A fitted model's guesses for real and hypothetical materials

Formula; Symmetry; Functional; Result
monoclinic GeS₂O₆; P2₁/c, No. 14; ML-r2SCAN+U; hole mass 6 m_e
ZnRhF5; C2/c; ML-PBEsol+U; electronic permittivity 3.1